Surrogate-model predictions

Q: What does ML-estimated HSE06 give for B on Ga's site next to In on Ga's site in β-Ga2O3 [C2/m]?
A: The binding energy (positive if they attract) (B_Ga(+1) + In_Ga(0) → B_Ga–In_Ga(+1)) is 0.16 eV.